Machine-learning estimates, not calculations

zinc telluride, diffusion of interstitial Ta, q = +2 by ML-predicted HSE → migration barrier 1.68 eV
MgO [Fm-3m], Ni migration by the interstitial mechanism, rock-salt, charge +1 by ML-r²SCAN → migration barrier 0.26 eV
cadmium telluride, diffusion of interstitial Ru, q = +3 by ML-r²SCAN → migration barrier 0.99 eV
boron arsenide [No. 216], diffusion of interstitial Pd, zinc-blende, q = 0 by ML-r²SCAN → migration barrier 1.11 eV
silicon carbide [No. 186], vacancy-mediated vanadium diffusion on the Si sublattice, 4H, q = +2 by ML-r²SCAN → migration barrier 4.88 eV
stannic oxide [No. 136], diffusion of interstitial Pt, rutile, q = 0 by estimated r²SCAN → migration barrier 0.81 eV
zinc(II) selenide, migration of the As_Zn–V_Zn pair, q = +1 by ML-predicted r²SCAN → migration barrier 2.06 eV
yttrium aluminum garnet [No. 230], migration of the C_O–V_O pair, garnet, q = 0 by estimated r²SCAN → migration barrier 2.12 eV
zirconium orthosilicate [No. 141], diffusion of interstitial Cl, zircon-type, q = +3 by ML-r²SCAN → migration barrier 1.07 eV
titania [No. 141], diffusion of interstitial Co, anatase, q = +1 by ML-estimated r²SCAN → migration barrier 0.72 eV
HfO2 [Pca21], Si migration by the vacancy mechanism, polar orthorhombic, on O's site, paired with a vacancy of O, charge -2 by ML-r²SCAN → migration barrier 3.14 eV
yttrium oxyfluoride [No. 166], diffusion of interstitial Hf, rhombohedral, q = +4 by surrogate r²SCAN → migration barrier 2.4 eV
GeO2 [P42/mnm], W migration by the interstitial mechanism, rutile, charge +2 by ML-HSE → migration barrier 1.83 eV
silicon, migration of the In_Si–V_Si pair, q = +1 by estimated HSE → migration barrier 2.2 eV
aluminum nitride, diffusion of interstitial Br, q = +3 by ML-r²SCAN → migration barrier 2.01 eV
aluminium oxide [No. 12], diffusion of interstitial Fe, θ-phase, q = 0 by estimated HSE → migration barrier 0.16 eV
zirconium oxide [No. 137], diffusion of interstitial Ru, tetragonal, q = 0 by estimated r²SCAN → migration barrier 1.79 eV
tungsten diselenide [No. 194], diffusion of interstitial Ta, bulk 2H, q = +1 by estimated r²SCAN → migration barrier 1.72 eV
nickel disilicide [No. 225], migration of the Pt_Si–V_Si pair, fluorite-type by ML-r²SCAN → migration barrier 1.92 eV
gallia [No. 12], migration of the Sr_Ga–V_Ga pair, β-phase, q = -4 by ML-estimated HSE → migration barrier 2.37 eV
carbon [No. 227], diffusion of interstitial B, diamond-cubic, q = +3 by estimated r²SCAN → migration barrier 1.43 eV
yttrium trifluoride [No. 62], diffusion of interstitial Cr, orthorhombic, q = 0 by estimated r²SCAN → migration barrier 0.84 eV
hafnium orthosilicate [No. 141], diffusion of interstitial Sr, zircon-type, q = +2 by surrogate HSE → migration barrier 0.59 eV
molybdenum(IV) sulfide [No. 194], diffusion of interstitial Cu, bulk 2H, q = +2 by surrogate r²SCAN → migration barrier 0.62 eV
aluminum arsenide, diffusion of interstitial Mo, q = +1 by ML-r²SCAN → migration barrier 1.23 eV
gallium antimonide, diffusion of interstitial O, q = -2 by surrogate HSE → migration barrier 1.53 eV
In2O3 [Ia-3], C migration by the vacancy mechanism, bixbyite, on O's site, paired with a vacancy of O, charge +2 by ML-r²SCAN → migration barrier 1.85 eV
boron nitride [No. 216], migration of the Cl_N–V_N pair, zinc-blende, q = +1 by ML-predicted HSE → migration barrier 7.77 eV
indium(III) phosphide, diffusion of interstitial N, q = -3 by estimated r²SCAN → migration barrier 1.61 eV